Surrogate-model predictions

We ran surrogate HSE06 on Ge occupying one Ti site with Zr at a site normally held by Ti as its nearest neighbour in anatase TiO2 and found that its binding energy evaluated at the conduction band's bottom is -0.01 eV.
We ran estimated HSE06 on the nearest-neighbour configuration of a single Sn atom replacing Hf and B substituting for Hf in monoclinic HfO2 [P21/c] and found that its binding energy (positive if they attract) (B_Hf(-1) + Sn_Hf(-2) → B_Hf–Sn_Hf(-3)) is 0.54 eV.
We ran estimated HSE06 on a complex of an As_Si substitution and a manganese interstitial in zinc-blende SiGe [F-43m] (an ordered alloy) (remark: shallow levels aren't counted) and found that its thermodynamic charge transition level (+2/+1) from the valence band is 0.47 eV.
We ran ML-predicted HSE06 on the Nb_Ga-V_Ga complex in zinc-blende GaP [F-43m] (remark: shallow levels aren't counted) and found that its thermodynamic charge transition level (+1/0) from the valence band is 0.35 eV.
When calcium in place of one indium atom paired with molybdenum replacing an indium atom in cubic In2O3 is calculated with ML-predicted HSE06, the binding energy (positive if they attract) (Ca_In(-1) + Mo_In(+3) → Ca_In–Mo_In(+2)) is 1.37 eV.
When Mn on Y's site next to S on O's site in cubic Y2O3 [Ia-3] is calculated with surrogate HSE06 (remark: shallow levels aren't counted), the -1/-2 level, VBM-referenced is 5.2 eV.
When one Cl atom in an interstitial position and the Se_O substitutional defect side by side in hexagonal La2O3 [P-3m1] is calculated with ML-HSE06, the energy lowering upon pairing, Se_O(0) + Cl_i(+1) → Se_O–Cl_i(+1) is 0.6 eV.
We ran ML-HSE06 on substitutional F on the C site and a single Ni interstitial on neighbouring sites in 4H-SiC [P63mc] (remark: shallow levels aren't counted) and found that its ε(+1/0) − E_V is 2.26 eV.
We ran ML-estimated HSE06 on boron at a silicon site next to a Na_i interstitial in beta-Si3N4 [P63/m] and found that its neutral binding energy is 5.47 eV.
When Lu migration by the vacancy mechanism in Mo [Im-3m] (bcc, on Mo's site, paired with a vacancy of Mo) is calculated with surrogate r2SCAN, the long-range migration barrier is 1.65 eV.
When a complex of Sn on the C sublattice and Cl at an interstitial site at nearest-neighbour separation in diamond is calculated with ML-estimated HSE06 (remark: shallow levels aren't counted), the transition level below conduction band (0/-1) is 1.19 eV.
We ran surrogate HSE06 on the Ge_Zn-Fe_i complex in wurtzite ZnO [P63mc] and found that its charge-neutral pair binding energy is 0.51 eV.
When Mo in place of one Ga atom next to a Ga interstitial in β-Ga2O3 [C2/m] is calculated with ML-estimated HSE06, the binding energy for Mo_Ga(0) + Ga_i(+2) → Mo_Ga–Ga_i(+2) is 0.87 eV.
We ran ML-predicted HSE06 on one Ga atom in place of a host Al atom paired with the W_Al substitutional defect at nearest-neighbour distance in zinc-blende AlAs [F-43m] and found that its binding energy (positive if they attract) (Ga_Al(0) + W_Al(+2) → Ga_Al–W_Al(+2)) is 0.02 eV.
When the Be_Sc-S_O pair in bixbyite Sc2O3 is calculated with estimated HSE06 (remark: shallow levels aren't counted), the transition level above valence band (+5/+3) is 0.65 eV.
When the nearest-neighbour pair of Ge occupying one Zn site and substitutional Sc on the Zn site in zinc-blende ZnTe is calculated with surrogate HSE06, the pair binding energy at total charge -1 is 0.17 eV.
We ran surrogate HSE06 on migration of interstitial gold in CdTe [F-43m] (zinc-blende, charge +1) and found that its migration enthalpy is 0.5 eV.
When substitutional Ge on the Al site with substitutional Mo on the Al site as its nearest neighbour in α-Al2O3 is calculated with ML-estimated HSE06, the stabilization energy of the pair in Ge_Al(+1) + Mo_Al(+1) → Ge_Al–Mo_Al(+2) is -0.35 eV.
We ran surrogate HSE06 on a complex of Sc at a Si site and an extra, interstitial Si atom in c-Si (remark: shallow levels aren't counted) and found that its (+1/-1) level measured from the valence band maximum is 1.12 eV.
We ran ML-estimated HSE06 on Be at an interstitial site directly beside O substituting for P in zinc-blende InP [F-43m] and found that its pair binding energy for a Fermi level at mid-gap is 0.2 eV.
When W on the Mo sublattice next to substitutional W on the Mo site in 2H-MoS2 [P63/mmc] is calculated with ML-estimated HSE06, the neutral binding energy is -0.17 eV.
We ran ML-estimated HSE06 on vacancy-mediated aluminum diffusion in ZrO2 [P21/c] (monoclinic, on Zr's site, paired with a vacancy of Zr, charge -5) and found that its migration enthalpy is 2.62 eV.
When the C_O-K_Sn pair in litharge-type SnO is calculated with surrogate HSE06 (remark: shallow levels aren't counted), the thermodynamic charge transition level (+4/+3) from the valence band is 0.38 eV.
When the B_Si-Li_Si pair in Si2N2O [Cmc21] is calculated with ML-HSE06, the association energy for B_Si(-1) + Li_Si(-3) → B_Si–Li_Si(-4) is -1.74 eV.